1. Ti2Pd3/Si(110), with segregated Er: ML-r²SCAN with HSE06 band edges (remark: this method failed a lab check; 4f levels left out) Ec − EF at the interface 0.40 eV
2. Li3NbSi2Se7 in Amm2, No. 38: ML-HSE predicted VBM–CBM gap 1.34 eV
3. AlP0.6875As0.3125/Al0.375In0.625P heterojunction, coherently strained to (110)-oriented MgS: ML-HSE06+SOC (remark: this method failed a lab check) ΔEc (In0.625Al0.375P relative to AlAs0.3125P0.6875) 0.24 eV
4. C10H17N7O2 in P-1, No. 2: ML-r²SCAN+rVV10 effective mass of electrons 6.6 m₀
5. NiSi2(110)/1L Sb2Te3 contact: ML-r²SCAN+rVV10 unrelaxed work of separation W_sep 0.56 J/m²
6. ReTcPb15C15O32 in P212121, No. 19: ML-r²SCAN ΔEf -1.14 eV/atom
7. R3m MoS2(0001) on top of P-1 In4Sn3O12(001): ML-r²SCAN+rVV10 with HSE06 band edges ΔEv (MoS2 relative to In4Sn3O12) 2.17 eV
8. Pt2Zn3Au in P4/mmm: ML-r²SCAN plasma frequency 7.34 eV
9. Ba6Sb9Te4As in F222, No. 22: ML-r²SCAN+rVV10 ΔEf -1.02 eV/atom
10. YScO3/AgNbO3 heterojunction, coherently strained to (001)-oriented YScO3: an ML model of a dielectric-dependent hybrid+SOC (remark: this method failed a lab check) ΔEc (AgNbO3 relative to YScO3) -3.60 eV
11. In0.5625Al0.1875Ga0.25As/Al0.0625Ga0.9375As0.4375Sb0.5625 on InP(001): ML-HSE06+SOC (remark: this method failed a lab check) ΔEv (In0.5625Al0.1875Ga0.25As relative to Al0.0625Ga0.9375As0.4375Sb0.5625) -0.52 eV
12. Sr2CaPd in Cmcm, No. 63, (110) slab: ML-r²SCAN vacuum work function 2.52 eV